| compound | space group | functional | DFT (RPBE) adsorption energy for N* [eV] |
|---|---|---|---|
| (1 1 1) ZnHg2La surface | P4/mmm, tetragonal | ML-RPBE | -0.2 |